Values estimated by a neural network for known or invented materials (not simulated directly):

When the interface of In0.375Al0.625As0.3125Sb0.6875 with InAlP (In fraction 0.75) on a (001) GaP0.375Sb0.625 substrate is calculated with ML-HSE06 with spin–orbit coupling (remark: this method failed a lab check), the conduction band discontinuity ΔE_c (positive if higher in In0.75Al0.25P) is -0.27 eV.